Neural-network predictions for materials that may not exist:

Cs₄V₂O₇ (space group Ccce) | ML-r²SCAN+rVV10 | hole effective mass: 9.3 m₀